Si₀.₆₄Y₀.₃₆O₁.₂₅₇N₀.₃₇₅ glass was studied in an ML model of a learned potential, where its mass density equals 3.60 g/cc.
Within an ML model of a learned potential, (Al₂O₃)₀.₂₉(SiO₂)₀.₅₅₁(La₂O₃)₀.₁₅₉ glass is found to have a mass density of 3.51 g/cc.